# Estimates from a network trained on simulations (not first-principles results)

ML-r2SCAN+rVV10 run on CsKSb₂O₄ [P2₁/m, monoclinic], neutral Sb vacancy, Sb-rich chemical potentials finished: E_form = 4.62 eV
ML-r²SCAN run on YSi₂N₃ [P2₁/c, monoclinic], neutral Y vacancy, Y-rich chemical potentials finished: E_form = 7.02 eV